ML-r²SCAN+rVV10 with HSE06 band edges predicts that rhombohedral gallium oxide (0001) deposited on calcium fluoride (110), fit 2 has a ΔEv (film relative to the substrate) of 2.17 eV.

ML-r²SCAN+rVV10 with HSE06 band edges predicts that I-42d AgInS2(110) on Fd-3m Si(110) has a ΔEv (film relative to the substrate) of -0.92 eV.

ML-r²SCAN+rVV10 with HSE06 band edges gives Sr₃GeO (001) deposited on magnesium tungstate (110), fit 2 a ΔEv (film relative to the substrate) of 4.71 eV.

ML-r²SCAN+rVV10 with HSE06 band edges predicts that magnesium fluoride (100) deposited on cubic germanium telluride (100) has a ΔEv (film relative to the substrate) of -6.96 eV.

ML-r²SCAN+rVV10 with HSE06 band edges gives Fm-3m BaTe(100) on Fm-3m SrS(100) a ΔEv (film relative to the substrate) of 1.00 eV.

ML-r²SCAN+rVV10 with HSE06 band edges predicts that magnesium germanide (110) deposited on strontium cyanamide (112̄0) has a ΔEv (film relative to the substrate) of 3.09 eV.

ML-r²SCAN+rVV10 with HSE06 band edges gives argon (110) deposited on BaCu₂O₂ (001), fit 2 a ΔEv (film relative to the substrate) of -6.79 eV.

ML-r²SCAN+rVV10 with HSE06 band edges gives ScAuSn (110) deposited on neodymium nitride (100) (remark: 4f levels left out) a ΔEv (film relative to the substrate) of 1.02 eV.

ML-r²SCAN+rVV10 with HSE06 band edges predicts that aluminum phosphide (110) deposited on Gd₃NbO₇ (100) (remark: 4f levels left out) has a ΔEv (film relative to the substrate) of 2.59 eV.

ML-r²SCAN+rVV10 with HSE06 band edges predicts that sodium fluoride (100) deposited on zinc aluminum telluride (100) has a ΔEv (film relative to the substrate) of -2.26 eV.

ML-r²SCAN+rVV10 with HSE06 band edges predicts that gallium antimonide (100) deposited on molybdenum diselenide (0001) has a ΔEv (film relative to the substrate) of 1.08 eV.

ML-r²SCAN+rVV10 with HSE06 band edges gives F-43m CdTe(110) on R-3c AlF3(10-11) a ΔEv (film relative to the substrate) of 6.40 eV.

ML-r²SCAN+rVV10 with HSE06 band edges predicts that silicon (100) deposited on lanthanum tantalate (100) has a ΔEv (film relative to the substrate) of 4.07 eV.

ML-r²SCAN+rVV10 with HSE06 band edges gives strontium fluoride (111) deposited on barium stannate (100) a ΔEv (film relative to the substrate) of -2.88 eV.

ML-r²SCAN+rVV10 with HSE06 band edges predicts that BaCu₂S₂ (001) deposited on lanthanum oxysulfide (011̄1) has a ΔEv (film relative to the substrate) of 1.54 eV.

ML-r²SCAN+rVV10 with HSE06 band edges predicts that R3m MoS2(0001) on Amm2 BaTiO3(100) has a ΔEv (film relative to the substrate) of 1.49 eV.